According to ML-r2SCAN with hybrid band edges, amorphous Ti0.5Ta0.5O1.93N0.21 on Si (remark: a learned potential made the glass; this method failed a lab check) has an electron barrier of 0.19 eV.

At the ML-r2SCAN with hybrid band edges level, an a-Y2Zn2O5/1L MoS2 gate stack (remark: a learned potential made the glass; this method failed a lab check) shows an electron barrier of 2.18 eV.

At the ML-r2SCAN with hybrid band edges level, an a-La0.9Al0.1O1.5/Ga2AsP gate stack (remark: a learned potential made the glass; this method failed a lab check) shows an electron barrier of 1.63 eV.

According to ML-r2SCAN with hybrid band edges, an a-Ta0.8Ti0.2O2.06N0.23/1L WSe2 gate stack (remark: a learned potential made the glass; this method failed a lab check) has an electron barrier of 0.02 eV.

At the ML-r2SCAN with hybrid band edges level, an a-Sn0.7Si0.3O2/InGaAs2 gate stack (remark: a learned potential made the glass; this method failed a lab check) shows an electron barrier of 0.39 eV.

According to ML-r2SCAN with hybrid band edges, an a-Ta0.9Zr0.1O2.45/Ge gate stack (remark: a learned potential made the glass; this method failed a lab check) has an electron barrier of 1.64 eV.

According to ML-r2SCAN with hybrid band edges, an a-Ca0.7Y0.3O0.99N0.11/Ga2AsSb gate stack (remark: a learned potential made the glass; this method failed a lab check) has an electron barrier of 1.68 eV.

According to ML-r2SCAN with hybrid band edges, an a-AlNbO4/Si gate stack (remark: a learned potential made the glass; this method failed a lab check) has an electron barrier of 0.45 eV.

According to ML-r2SCAN with hybrid band edges, an a-Be0.8B0.2O1.1/SiGe3 gate stack (remark: a learned potential made the glass; this method failed a lab check) has an electron barrier of 3.82 eV.

According to ML-r2SCAN with hybrid band edges, an a-Fe2O3/Ga2AsSb gate stack (remark: a learned potential made the glass; this method failed a lab check) has an electron barrier of 1.31 eV.

At the ML-r2SCAN with hybrid band edges level, amorphous Tm0.7La0.3O1.5 on monolayer WSe2 (remark: a learned potential made the glass; this method failed a lab check; 4f levels left out) shows an electron barrier of 2.82 eV.

At the ML-r2SCAN with hybrid band edges level, an a-Hf0.6Nb0.4O2.2/Si gate stack (remark: a learned potential made the glass; this method failed a lab check) shows an electron barrier of 0.57 eV.